Estimates, from a fitted model

# ML-estimated workfunction [electronvolts]; ML-estimated Young's modulus [GPa]; ML-estimated Debye characteristic temperature [K]; ML-estimated highest phonon frequency [wavenumbers]; ML-estimated incompressibility [GPa]
P6Hg2 4.82 64 220 477 48.3